Within an ML model of a dielectric-dependent hybrid+SOC, a KTa0.5Sb0.5O3/NaTa0.5Sb0.5O3 heterostructure grown on PbTiO3(001) (remark: this method failed a lab check) is found to have a ΔEc (NaTa0.5Sb0.5O3 relative to KTa0.5Sb0.5O3) of -0.12 eV.

PbSnO3/Ca0.5Pb0.5SnO3 on LSAT(001) was studied in an ML model of a dielectric-dependent hybrid+SOC (remark: this method failed a lab check), where its ΔEc (Ca0.5Pb0.5SnO3 relative to PbSnO3) equals 0.59 eV.

Within an ML model of a dielectric-dependent hybrid+SOC, a SrSn0.25Ti0.75O3/KTaO3 heterostructure grown on LaScO3(001) (remark: this method failed a lab check) is found to have a ΔEc (KTaO3 relative to SrSn0.25Ti0.75O3) of -0.08 eV.

Within an ML model of a dielectric-dependent hybrid+SOC, a PbTiO3/LaAl0.75Y0.25O3 heterostructure grown on SrGeO3(001) (remark: this method failed a lab check) is found to have a ΔEc (LaAl0.75Y0.25O3 relative to PbTiO3) of 2.67 eV.

Within an ML model of a dielectric-dependent hybrid+SOC, Ba0.5Pb0.5HfO3/YScO3 on AgTa0.75Nb0.25O3(001) (remark: this method failed a lab check) is found to have a ΔEc (YScO3 relative to Ba0.5Pb0.5HfO3) of 2.41 eV.

a β-Al1.25In0.5Ga0.25O3/β-Ga2O3 heterostructure grown on β-Al1.5In0.25Ga0.25O3(001) was studied in an ML model of a dielectric-dependent hybrid+SOC (remark: this method failed a lab check), where its ΔEc (β-Ga2O3 relative to β-Al1.25In0.5Ga0.25O3) equals -0.39 eV.

Within an ML model of a dielectric-dependent hybrid+SOC, a NaTa0.5Sb0.5O3/LaGaO3 heterostructure grown on GdScO3(001) (remark: this method failed a lab check) is found to have a ΔEc (LaGaO3 relative to NaTa0.5Sb0.5O3) of 1.04 eV.

Within an ML model of a dielectric-dependent hybrid+SOC, a β-(Al0.75In0.25)2O3/β-(In0.125Ga0.875)2O3 heterostructure grown on β-In0.5Ga1.5O3(−201) (remark: this method failed a lab check) is found to have a ΔEc (β-In0.25Ga1.75O3 relative to β-Al1.5In0.5O3) of -1.04 eV.

Within an ML model of a dielectric-dependent hybrid+SOC, BaSnO3/YAl0.5Sc0.5O3 on CaZr0.25Ti0.75O3(001) (remark: this method failed a lab check) is found to have a ΔEc (YAl0.5Sc0.5O3 relative to BaSnO3) of 3.61 eV.

a K0.5Ag0.5NbO3/KTa0.75Nb0.25O3 heterostructure grown on KTa0.75Sb0.25O3(001) was studied in an ML model of a dielectric-dependent hybrid+SOC (remark: this method failed a lab check), where its ΔEc (KTa0.75Nb0.25O3 relative to K0.5Ag0.5NbO3) equals 0.36 eV.

Within an ML model of a dielectric-dependent hybrid+SOC, a La0.5Y0.5LuO3/SrSnO3 heterostructure grown on Ba0.5Pb0.5Hf0.5Ti0.5O3(001) (remark: this method failed a lab check) is found to have a ΔEc (SrSnO3 relative to La0.5Y0.5LuO3) of -3.40 eV.

a KNbO3/SrZr0.5Hf0.5O3 heterostructure grown on AgTaO3(001) was studied in an ML model of a dielectric-dependent hybrid+SOC (remark: this method failed a lab check), where its ΔEc (SrZr0.5Hf0.5O3 relative to KNbO3) equals 2.86 eV.

Within an ML model of a dielectric-dependent hybrid+SOC, a PbTiO3/LaAl0.25In0.75O3 heterostructure grown on Ba0.5Pb0.5TiO3(001) (remark: this method failed a lab check) is found to have a ΔEc (LaAl0.25In0.75O3 relative to PbTiO3) of 2.11 eV.

Within an ML model of a dielectric-dependent hybrid+SOC, a Sr0.5Pb0.5Sn0.5Ti0.5O3/Ba0.5Ca0.5Zr0.25Hf0.75O3 heterostructure grown on LaInO3(001) (remark: this method failed a lab check) is found to have a ΔEc (Ba0.5Ca0.5Zr0.25Hf0.75O3 relative to Sr0.5Pb0.5Sn0.5Ti0.5O3) of 1.17 eV.

Within an ML model of a dielectric-dependent hybrid+SOC, β-Al0.5In0.25Ga1.25O3/β-Al0.5Ga1.5O3 on β-Al0.75Ga1.25O3(010) (remark: this method failed a lab check) is found to have a ΔEc (β-Al0.5Ga1.5O3 relative to β-Al0.5In0.25Ga1.25O3) of 0.31 eV.

Within an ML model of a dielectric-dependent hybrid+SOC, a β-(Al0.625Ga0.375)2O3/β-(Al0.25Ga0.75)2O3 heterostructure grown on β-Al1.25In0.5Ga0.25O3(010) (remark: this method failed a lab check) is found to have a ΔEc (β-Al0.5Ga1.5O3 relative to β-Al1.25Ga0.75O3) of -0.80 eV.

a SrZr0.75Sn0.25O3/Ba0.5Ca0.5Zr0.25Hf0.75O3 heterostructure grown on Ba0.5Pb0.5Hf0.25Sn0.75O3(001) was studied in an ML model of a dielectric-dependent hybrid+SOC (remark: this method failed a lab check), where its ΔEc (Ba0.5Ca0.5Zr0.25Hf0.75O3 relative to SrZr0.75Sn0.25O3) equals -0.34 eV.

β-Al1.5Ga0.5O3/β-Al0.25In0.25Ga1.5O3 on β-Ga2O3(001) was studied in an ML model of a dielectric-dependent hybrid+SOC (remark: this method failed a lab check), where its ΔEc (β-Al0.25In0.25Ga1.5O3 relative to β-Al1.5Ga0.5O3) equals -1.26 eV.

Within an ML model of a dielectric-dependent hybrid+SOC, a Ba0.5Sr0.5Hf0.5Sn0.5O3/LaGa0.25Sc0.75O3 heterostructure grown on La0.5Bi0.5Al0.5Sc0.5O3(001) (remark: this method failed a lab check) is found to have a ΔEc (LaGa0.25Sc0.75O3 relative to Ba0.5Sr0.5Hf0.5Sn0.5O3) of 0.20 eV.

KTaO3/BaSnO3 on LaScO3(001) was studied in an ML model of a dielectric-dependent hybrid+SOC (remark: this method failed a lab check), where its ΔEc (BaSnO3 relative to KTaO3) equals -0.56 eV.

Within an ML model of a dielectric-dependent hybrid+SOC, a KTaO3/Sr0.5Pb0.5Hf0.75Ge0.25O3 heterostructure grown on Sr0.5Ca0.5HfO3(001) (remark: this method failed a lab check) is found to have a ΔEc (Sr0.5Pb0.5Hf0.75Ge0.25O3 relative to KTaO3) of 1.42 eV.

a β-Al1.5In0.25Ga0.25O3/β-Al0.5In0.5GaO3 heterostructure grown on β-Al0.75In0.5Ga0.75O3(−201) was studied in an ML model of a dielectric-dependent hybrid+SOC (remark: this method failed a lab check), where its ΔEc (β-Al0.5In0.5GaO3 relative to β-Al1.5In0.25Ga0.25O3) equals -0.75 eV.

Within an ML model of a dielectric-dependent hybrid+SOC, a SrSnO3/LaScO3 heterostructure grown on SmScO3(001) (remark: this method failed a lab check) is found to have a ΔEc (LaScO3 relative to SrSnO3) of 2.48 eV.

a PbTiO3/Ba0.5Pb0.5TiO3 heterostructure grown on La0.5Y0.5ScO3(001) was studied in an ML model of a dielectric-dependent hybrid+SOC (remark: this method failed a lab check), where its ΔEc (Ba0.5Pb0.5TiO3 relative to PbTiO3) equals -0.06 eV.

Sr0.5Ca0.5ZrO3/K0.5Na0.5NbO3 on KTaO3(001) was studied in an ML model of a dielectric-dependent hybrid+SOC (remark: this method failed a lab check), where its ΔEc (K0.5Na0.5NbO3 relative to Sr0.5Ca0.5ZrO3) equals -2.54 eV.

Within an ML model of a dielectric-dependent hybrid+SOC, an AgTa0.25Nb0.75O3/SrHf0.25Ti0.75O3 heterostructure grown on PrScO3(001) (remark: this method failed a lab check) is found to have a ΔEc (SrHf0.25Ti0.75O3 relative to AgTa0.25Nb0.75O3) of 0.57 eV.

LaAl0.75Sc0.25O3/Sr0.5Ca0.5SnO3 on PrScO3(001) was studied in an ML model of a dielectric-dependent hybrid+SOC (remark: this method failed a lab check), where its ΔEc (Sr0.5Ca0.5SnO3 relative to LaAl0.75Sc0.25O3) equals -2.06 eV.

a KTaO3/BaSnO3 heterostructure grown on BaTiO3(001) was studied in an ML model of a dielectric-dependent hybrid+SOC (remark: this method failed a lab check), where its ΔEc (BaSnO3 relative to KTaO3) equals -0.53 eV.

a β-(In0.125Ga0.875)2O3/β-Al0.5In0.5GaO3 heterostructure grown on β-Al0.5Sc0.5GaO3(001) was studied in an ML model of a dielectric-dependent hybrid+SOC (remark: this method failed a lab check), where its ΔEc (β-Al0.5In0.5GaO3 relative to β-In0.25Ga1.75O3) equals 0.11 eV.

Within an ML model of a dielectric-dependent hybrid+SOC, a BiAl0.5Lu0.5O3/Ba0.5Sr0.5TiO3 heterostructure grown on NaNbO3(001) (remark: this method failed a lab check) is found to have a ΔEc (Ba0.5Sr0.5TiO3 relative to BiAl0.5Lu0.5O3) of -0.59 eV.

Within an ML model of a dielectric-dependent hybrid+SOC, a Ba0.5Pb0.5Ti0.5Ge0.5O3/SrHf0.25Ti0.75O3 heterostructure grown on PbHf0.25Sn0.75O3(001) (remark: this method failed a lab check) is found to have a ΔEc (SrHf0.25Ti0.75O3 relative to Ba0.5Pb0.5Ti0.5Ge0.5O3) of -0.40 eV.

Within an ML model of a dielectric-dependent hybrid+SOC, AgTa0.25Nb0.75O3/SrSnO3 on SrSn0.75Ti0.25O3(001) (remark: this method failed a lab check) is found to have a ΔEc (SrSnO3 relative to AgTa0.25Nb0.75O3) of 0.67 eV.